# Approximate values from a learned model for materials that may not exist (not calculations)

We ran ML-r2SCAN on CrMn6Co5 in Cmmm, No. 65 and found that its ω_p is 3.1 eV.

When Ca3Zn8Sn3 in Immm, No. 71 is calculated with ML-r2SCAN, the ω_p is 4.3 eV.